| Compound | Symmetry | Theory | Spectral reflectance R(λ) at 550 nm [%] |
|---|---|---|---|
| Y3Pd2Zn9 | Immm | ML-r2SCAN | 63 |
| Y2Cu2W | R-3m | ML-r2SCAN | 54 |